ML-r²SCAN predicts that ordered Mg0.75Zn1.25CO4 (Cmm2, no. 35) has a bulk modulus B of 119 GPa.

ML-r²SCAN predicts that ScTiCN (R3m, no. 160) has a bulk modulus B of 230 GPa.

ML-r²SCAN gives RbAgTiSe3 (Cmcm) a bulk modulus B of 33.0 GPa.

ML-r2SCAN+rVV10 gives RbSi3BO8 (P-1, no. 2) a bulk modulus B of 66 GPa.

ML-r²SCAN predicts that Fe3Co3Be2B (P-62m) has a bulk modulus B of 195 GPa.

ML-r2SCAN+U predicts that CuNb2O6 (P3m1) has a bulk modulus B of 136 GPa.

ML-r²SCAN gives Ti2Mo6Pd2Se2S7 (C2/m, no. 12) a bulk modulus B of 89 GPa.

ML-r²SCAN gives TbCo9Si4 (I4/mcm, no. 140) a bulk modulus B of 196 GPa.